Estimated by a model fitted to DFT

We ran ML-estimated r2SCAN+rVV10 on VN(100) (Fm-3m) with a Co(0001) (P6<sub>3</sub>/mmc) overlayer and found that its work of separation W<sub>sep</sub> is 2.9 J m⁻².

When Cmcm YSi(001) on Pm-3m LuMg(100) is calculated with ML-estimated r2SCAN+rVV10, the work of separation W<sub>sep</sub> is 2.1 J m⁻².

We ran ML-estimated r2SCAN+rVV10 on YSb(100) (Fm-3m) with a Cu<sub>3</sub>Ge(001) (Pmmn) overlayer and found that its work of separation W<sub>sep</sub> is 1.4 J m⁻².

We ran ML-estimated r2SCAN+rVV10 on PdCu<sub>3</sub>(111) (Pm-3m) with a TiSe(10-10) (P6<sub>3</sub>/mmc) overlayer and found that its work of separation W<sub>sep</sub> is 1.8 J m⁻².

We ran ML-estimated r2SCAN+rVV10 on Sm<sub>2</sub>O<sub>2</sub>Se(01-11) (P-3m1) with a Fe<sub>3</sub>Si(100) (Fm-3m) overlayer (remark: this method failed a lab check: work of separation) and found that its work of separation W<sub>sep</sub> is 2 J m⁻².

When CuPN<sub>2</sub>(101) (I-42d) with a CdZnTe<sub>2</sub>(001) (P-4m2) [zincblende (100)] overlayer is calculated with ML-estimated r2SCAN+rVV10, the work of separation W<sub>sep</sub> is 1.3 J m⁻².

We ran ML-estimated r2SCAN+rVV10 on Cu<sub>2</sub>ZnSnSe<sub>4</sub>(001) (I-4) with a ZrOS(100) (P2<sub>1</sub>3) overlayer and found that its work of separation W<sub>sep</sub> is 1.7 J m⁻².

We ran ML-estimated r2SCAN+rVV10 on Cu(001) on TiAl-ended antiperovskite-type Ti<sub>3</sub>AlC(001) (remark: this method has passed no lab check, and failed one on pairs that react) and found that its work of separation W<sub>sep</sub> is 3.1 J m⁻².

We ran ML-estimated r2SCAN+rVV10 on Pr<sub>2</sub>O<sub>2</sub>Te(101) (I4/mmm) with a CuRhO<sub>2</sub>(10-14) (R-3m) overlayer and found that its work of separation W<sub>sep</sub> is 1.5 J m⁻².

We ran ML-estimated r2SCAN+rVV10 on Cs<sub>2</sub>SnCl<sub>6</sub>(100) (Fm-3m) with a ZrN(100) (Fm-3m) overlayer (remark: this method failed a lab check: work of separation) and found that its work of separation W<sub>sep</sub> is 0.4 J m⁻².

We ran ML-estimated r2SCAN+rVV10 on Pm-3m ZrRu(100) on F-43m BAs(110) (remark: this method failed a lab check: work of separation) and found that its work of separation W<sub>sep</sub> is 3.6 J m⁻².

When Fm-3m Ni(100) on Pmn21 AgCd2GaS4(100) is calculated with ML-estimated r2SCAN+rVV10 (remark: this method failed a lab check: work of separation), the work of separation W<sub>sep</sub> is 2.7 J m⁻².

When Ag<sub>2</sub>SiO<sub>3</sub>(010) (P2<sub>1</sub>2<sub>1</sub>2<sub>1</sub>) with a HfRu(110) (Pm-3m) overlayer is calculated with ML-estimated r2SCAN+rVV10 (remark: this method failed a lab check: work of separation), the work of separation W<sub>sep</sub> is 3.4 J m⁻².

We ran ML-estimated r2SCAN+rVV10 on Ru(0001) on SiC(10−10) (4H type) (remark: this method failed its lab check) and found that its work of separation W<sub>sep</sub> is 3.6 J m⁻².

When ZnGeN<sub>2</sub>(100) (Pna2<sub>1</sub>) with a Zr<sub>2</sub>N<sub>2</sub>S(0001) (P6<sub>3</sub>/mmc) overlayer is calculated with ML-estimated r2SCAN+rVV10, the work of separation W<sub>sep</sub> is 1.6 J m⁻².

We ran ML-estimated r2SCAN+rVV10 on Immm Nb3B4(101) on Ama2 Sr2SnS4(010) (remark: this method failed a lab check: work of separation) and found that its work of separation W<sub>sep</sub> is 2.2 J m⁻².